Estimated by a model fitted to DFT

compound  space group  system  method  remark  result
α-quartz GeO$_2$  #152  substitutional silver impurity at the germanium site paired with a substitutional silicon impurity at the germanium site (Ag$_\text{Ge}$–Si$_\text{Ge}$)  surrogate HSE06 hybrid DFT  -  binding energy (neutral defects, positive if bound) 0.49 eV
zinc-blende InP  F-43m  Ga on P's site next to a vacancy of In  ML-predicted HSE06 hybrid DFT  shallow levels aren't counted  ε(+2/+1) − E$_v$ 0.28 eV
β-Ga2O3  C2/m  N on O's site next to interstitial Cu  estimated HSE06 hybrid DFT  -  binding energy (N$_\text{O}$ (q = 0) + Cu$_\text{i}$ (q = +1) ⇌ (N$_\text{O}$–Cu$_\text{i}$) (q = +1), positive if bound) 0.75 eV
CuAu-type InGaAs$_2$  -  substitutional nitrogen impurity at the arsenic site paired with nitrogen in an interstitial position (N$_\text{As}$–N$_\text{i}$), alloy in an ordered configuration  ML-HSE06 hybrid DFT  -  binding energy (N$_\text{As}$ (q = 0) + N$_\text{i}$ (q = -1) ⇌ (N$_\text{As}$–N$_\text{i}$) (q = -1), positive if bound) 0.97 eV
BN  P63/mmc  Co migration by the interstitial mechanism, hexagonal, charge 0  ML-r2SCAN meta-GGA  -  migration barrier 0.23 eV
ZrO2  P42/nmc  Ge migration by the vacancy mechanism, tetragonal, on Zr's site, paired with a vacancy of Zr, charge -4  ML-predicted r2SCAN meta-GGA  -  migration barrier 2.88 eV
α-Al$_2$O$_3$  #167  substitutional carbon impurity at the oxygen site paired with a vacant aluminum site (C$_\text{O}$–Va$_\text{Al}$)  ML-predicted HSE06 hybrid DFT  shallow levels aren't counted  E$_c$ − ε(+1/-1) 5.02 eV
cubic GaAs  -  substitutional aluminum impurity at the gallium site paired with a substitutional oxygen impurity at the arsenic site (Al$_\text{Ga}$–O$_\text{As}$)  ML-estimated HSE06 hybrid DFT  -  binding energy (Al$_\text{Ga}$ (q = 0) + O$_\text{As}$ (q = +1) ⇌ (Al$_\text{Ga}$–O$_\text{As}$) (q = +1), positive if bound) 0.4 eV
4H-SiC  P63mc  Al on C's site next to interstitial Ni  ML-estimated HSE06 hybrid DFT  shallow levels aren't counted  ε(0/-1) − E$_v$ 1.96 eV
zinc-blende CdTe  -  interstitial boron diffusion, 1- charge state  estimated HSE06 hybrid DFT  -  migration barrier 0.88 eV
zinc-blende GaP  -  substitutional magnesium impurity at the gallium site paired with a substitutional strontium impurity at the gallium site (Mg$_\text{Ga}$–Sr$_\text{Ga}$)  ML-predicted HSE06 hybrid DFT  -  binding energy (Mg$_\text{Ga}$ (q = -1) + Sr$_\text{Ga}$ (q = +1) ⇌ (Mg$_\text{Ga}$–Sr$_\text{Ga}$) (q = 0), positive if bound) 0.48 eV
wurtzite AlN  P63mc  Lu on Al's site next to interstitial N  surrogate HSE06 hybrid DFT  -  binding energy (Lu$_\text{Al}$ (q = 0) + N$_\text{i}$ (q = +2) ⇌ (Lu$_\text{Al}$–N$_\text{i}$) (q = +2), positive if bound) 0.21 eV
cuprite (Cu$_2$O)  -  substitutional silicon impurity at the oxygen site paired with a vacant copper site (Si$_\text{O}$–Va$_\text{Cu}$)  estimated HSE06 hybrid DFT  -  binding energy (Si$_\text{O}$ (q = 0) + Va$_\text{Cu}$ (q = -1) ⇌ (Si$_\text{O}$–Va$_\text{Cu}$) (q = -1), positive if bound) 0.69 eV
cubic Y$_2$O$_3$  -  substitutional gallium impurity at the yttrium site paired with a substitutional zinc impurity at the yttrium site (Ga$_\text{Y}$–Zn$_\text{Y}$)  estimated HSE06 hybrid DFT  shallow levels aren't counted  E$_c$ − ε(+1/0) 4.61 eV
rock-salt MgO  -  substitutional nitrogen impurity at the oxygen site paired with a substitutional phosphorus impurity at the oxygen site (N$_\text{O}$–P$_\text{O}$)  estimated HSE06 hybrid DFT  -  binding energy (neutral defects, positive if bound) 1.45 eV
InGaZnO$_4$  #10  substitutional sulfur impurity at the oxygen site paired with lithium in an interstitial position (S$_\text{O}$–Li$_\text{i}$), alloy in an ordered configuration  estimated HSE06 hybrid DFT  -  binding energy (S$_\text{O}$ (q = +2) + Li$_\text{i}$ (q = +1) ⇌ (S$_\text{O}$–Li$_\text{i}$) (q = +3), positive if bound) -0.4 eV
SnO  P4/nmm  S migration by the interstitial mechanism, tetragonal, charge -2  surrogate HSE06 hybrid DFT  -  migration barrier 0.59 eV
HfZrO4  Pc  Ca on Hf's site next to Ti on Zr's site, an ordered alloy  ML-HSE06 hybrid DFT  -  binding energy (Fermi level at the host's own trapped hole's level, positive if bound) 0.41 eV
cassiterite (SnO$_2$)  -  substitutional aluminum impurity at the tin site paired with fluorine in an interstitial position (Al$_\text{Sn}$–F$_\text{i}$)  ML-estimated HSE06 hybrid DFT  shallow levels aren't counted  ε(-1/-2) − E$_v$ 1.88 eV
diamond-cubic Ge  -  interstitial chromium diffusion, neutral charge state  ML-r2SCAN meta-GGA  -  migration barrier 0.57 eV
zinc-blende ZnS  F-43m  Ag on Zn's site next to B on Zn's site  surrogate HSE06 hybrid DFT  -  binding energy (Ag$_\text{Zn}$ (q = -1) + B$_\text{Zn}$ (q = +1) ⇌ (Ag$_\text{Zn}$–B$_\text{Zn}$) (q = 0), positive if bound) 0.66 eV
wurtzite GaN  -  substitutional tellurium impurity at the nitrogen site paired with carbon in an interstitial position (Te$_\text{N}$–C$_\text{i}$)  estimated HSE06 hybrid DFT  -  binding energy (Fermi level at the conduction band minimum, positive if bound) 0.81 eV
cubic In$_2$O$_3$  -  substitutional magnesium impurity at the indium site paired with a substitutional selenium impurity at the oxygen site (Mg$_\text{In}$–Se$_\text{O}$)  ML-HSE06 hybrid DFT  -  binding energy (Mg$_\text{In}$ (q = -1) + Se$_\text{O}$ (q = +2) ⇌ (Mg$_\text{In}$–Se$_\text{O}$) (q = +1), positive if bound) 1.53 eV
zinc-blende BAs  -  interstitial nitrogen diffusion, 3+ charge state  ML-r2SCAN meta-GGA  -  migration barrier 1.46 eV